Estimates, from a fitted model

Table. ML-estimated band gap [electron volts].
Tl<sub>3</sub>S<sub>3</sub>Cu (Pnma, #62) is 0.77
Ga<sub>0.97</sub>In<sub>0.03</sub>V<sub>4</sub>S<sub>8</sub> is 0.27
Bi<sub>2</sub>Te<sub>1.7084</sub>S<sub>1.142</sub>O<sub>0.1486</sub> (R-3m, #166) is 0.32
Ta0.92Nb0.08Se4 is 0.74
LiSc(SeO<sub>3</sub>)<sub>2</sub> is 5.5
Cs<sub>2</sub>HfMo<sub>2.3</sub>S<sub>0.7</sub>O<sub>12</sub> is 3.2
Ge<sub>0.1</sub>Pb<sub>0.9</sub>O<sub>0.98</sub>S<sub>0.02</sub> is 2.4
Rb2Si3P2Pd4Se15 is 1.8
PbSe<sub>0.76</sub>O<sub>0.24</sub> (Fm-3m, #225) is 0.42
Ba5Tb2B8TeO19 is 4.3
CsLi<sub>0.4</sub>W<sub>1.6</sub>O<sub>6</sub> (Fd-3m, #227) is 3.7
Ba<sub>2</sub>As<sub>1.2</sub>Bi<sub>0.8</sub>Se<sub>5</sub> (P2<sub>1</sub>, #4) is 1.2
Ca<sub>16</sub>Cd<sub>2</sub>Si<sub>6</sub>PN<sub>19</sub> is 2.9
Ga<sub>6</sub>Te<sub>4.9</sub>S<sub>2.1</sub> is 1.5
Tl<sub>2</sub>Cd<sub>3</sub>Se<sub>4</sub> is 1.7
Li2B3AsO8 is 5.8